ML-r2SCAN+U shifted to the HSE06 gap gives BaCo(PO4)2 (C2/m) a predicted E_onset − Eg of 0.151 eV.
ML-r²SCAN predicts that ScTi12In3 (P4/mmm) has an ε2^inter(1.5 eV) of 28.3.
ML-r²SCAN gives Pd7Zr3 (C2/m) a real part of the dielectric function at 633 nm of 11.0.
ML-r2SCAN+rVV10 predicts that Tl2OCl4 (P4/mmm) has a F_vib including zero-point energy at 298 K of -44 meV/atom.
ML-r²SCAN predicts that Ag3InN (Pm-3m) has a DOS at the Fermi level of 0.283 per eV per atom.
ML-r²SCAN gives Mg2In4GaAg2Pd18 (Cmcm) a reflectivity at 450 nm of 55.5 %.
ML-r2SCAN+rVV10 gives Ca4Ac2Bi3O2 (I4mm) a mean imaginary dielectric constant ε₂ due to interband transitions at wavelengths of 800 to 2500 nm of 2.0.
ML-r²SCAN gives Ti6CoSb2 (P-62m) an imaginary dielectric function ε2(633 nm) of 19.7.
ML-r²SCAN predicts that Th3P4-type Th3As4 has a maximum piezoelectric energy-harvesting figure of merit (FOM) of 0.75 GPa.
ML-r²SCAN gives Mg2TaPt6 (P6/mmm) a cohesive energy (E_coh) of 5.80 eV atom⁻¹.
ML-r²SCAN predicts that Mn2CoRu (I-4m2) has a ρ0λ product of 12.7 ×10⁻¹⁶ Ω m².
ML-r²SCAN predicts that Sr2ScPd4Sn3 (P-4m2) has an elastic stiffness C12 of 53 GPa.
ML-r²SCAN gives In2CdSiS4 (Pmn21) (evaluated at temperature T = 300 K) a c-axis lattice thermal conductivity of 0.86 W m-1 K-1.
ML-r2SCAN+rVV10 gives the tetragonal InGaAs2(001) [zincblende (100)]/hexagonal zinc oxide (10-10) interface a potential step due to the interface dipole of -0.16 eV.
ML-r²SCAN gives NbMnV2Pt2Al2 (P-4m2) a DOS at the Fermi level of 0.380 per eV per atom.
ML-r2SCAN shifted to the HSE06 gap gives Rb2LaTlSnF11 (P1) a Δn (long-wavelength limit) of 0.035.